Learned estimates of DFT results for known or invented materials (not simulated directly):

According to ML-r2SCAN+rVV10, Cs2PtC2(11-20) on a SnS2(0001) substrate (remark: this method failed a lab check) has a work of separation of 0.51 J m-2. At the ML-GGA-PBEsol level, TiW2C (P4/nmm) shows a shear modulus of elasticity of 139 GPa. At the ML-r2SCAN with HSE06 band edges level, carbon substituting for oxygen in Hf2BaO5 (C2/m) (in the growth limit that most favours this defect) (remark: further charges may be stable) shows a defect formation energy at mid-gap of 2.95 eV. According to ML-r2SCAN+rVV10, MgCa2BaSe4 (Cmcm) has a bulk elastic modulus of 45.6 GPa. According to ML-r²SCAN, In4BiAgS8 (R3m) has a shear modulus of elasticity of 18.3 GPa. At the ML-r²SCAN level, NbRbO2F2 (P31m) shows an electronic part of the relative permittivity at the r²SCAN level of 3.02. According to ML-r²SCAN, NiSi2P4 (C2) has a formation energy from the elements of -0.25 eV atom⁻¹. According to ML-r²SCAN, Br in Cu at 650 K has a Gibbs energy of GB segregation of -1.13 eV. At the ML-r²SCAN level, Zn2Ni2La (I4/mmm) shows a plasma frequency of 4.85 eV. At the ML-r2SCAN+rVV10 level, the (5 1 0) face of ZnCa4Se5 (Cmc21) shows an ionization potential of 5.04 eV. At the ML-r²SCAN level, Mo3Ge/ZnO(10-10) shows a γ_int of 1.58 J m-2. According to ML-r²SCAN, In4Co2La (Immm) has an estimated Eg of 0.00 eV.